# Surrogate-model predictions for real and hypothetical materials

Q: What does ML-r2SCAN+rVV10 give for Li2Ti6Zn (I4/mmm)?
A: The formation enthalpy is 0.05 eV atom⁻¹.